| Compound | Symmetry | Case | Method | Remark | Result |
|---|---|---|---|---|---|
| ZrMgO<sub>x</sub> glass (Zr:Mg = 95:5) | - | - | ML-r2SCAN+rVV10 | a learned potential made the glass | dens. 5.45 g/cm³ |
| CuSc<sub>2</sub>S<sub>4</sub> | Fd-3m | (100) face | ML-DFT-r2SCAN | - | surface energy per unit area 0.59 J/m² |
| GaP (100) contacted by ReO<sub>3</sub> | - | - | ML-r2SCAN with HSE06 band edges | this method failed a lab check | electron barrier height 1.32 eV |
| SrScAgTe<sub>3</sub> | Pbcm | temperature: 300 K | ML-r2SCAN+rVV10 | - | lattice thermal conductivity κ<sub>pure</sub> of isotopically pure material 0.98 W m-1 K-1 |
| Ba<sub>3</sub>Sc<sub>2</sub>O<sub>6</sub> | I4/mmm | (116) face, from the bulk band edges | ML-DFT-HSE06 | - | ionization energy 4.30 eV |
| Rb<sub>3</sub>Ti<sub>6</sub>Cr<sub>8</sub>Fe<sub>3</sub>O<sub>39</sub> | P-1 | - | ML-r2SCAN+U | without LO-TO splitting | highest phonon wavenumber at q = 0 (without LO–TO splitting) 985 cm-1 |
| ScAgS2 | I41md | - | ML-r2SCANh | - | electronic dielectric constant 7.74 |
| WCo<sub>2</sub>Rh | Amm2 | (001) face | ML-DFT-r2SCAN | - | work function Φ 4.78 eV |